Estimates, from a fitted model

For each compound: ML-estimated lattice component of the thermal conductivity [W/(m K)]; ML-estimated hardness H [HV]; ML-estimated melting point [K]; ML-estimated formation enthalpy [eV/atom]; ML-estimated bulk modulus [gigapascals]
ZnPSO, 4.65 370 1000 -1.2 37.1
SbNdPd, 2.85 370 1700 -1.2 86
KBaErTe<sub>3</sub>, 1.49 120 1500 -1.7 27.2
LaSn<sub>3</sub>Au, 1.61 210 1200 -0.59 71
GeBiSe3, 1.05 130 940 -0.34 39.1
K7NbP4, 0.80 160 1100 -0.61 20.0
Cs<sub>6</sub>W<sub>6</sub>As<sub>12</sub>O<sub>55</sub>, 1.45 450 1200 -1.8 38.7
Ga<sub>2</sub>Ni, 5.2 450 1100 -0.34 117